Estimates for ideal, clean interfaces

We ran surrogate r2SCAN+rVV10 on a MoN(11-20) (P63mc)/Mg2GeO4(111) (Fd-3m) stack (remark: this method failed a lab check: work of separation) and found that its work of separation is 2.75 J/m².
When a ZrIr3(100) (Pm-3m)/NdScO3(101) (Pnma) stack is calculated with surrogate r2SCAN+rVV10 (remark: this method failed a lab check: work of separation), the work of separation is 2.54 J/m².
We ran surrogate r2SCAN+rVV10 on an YRh2(100) (Fd-3m)/Ni3Sn4(001) (C2/m) stack and found that its work of separation is 2.79 J/m².
When a Pt2Si(101) (I4/mmm)/Ir4Si5(001) (P21/m) stack is calculated with surrogate r2SCAN+rVV10, the work of separation is 3.21 J/m².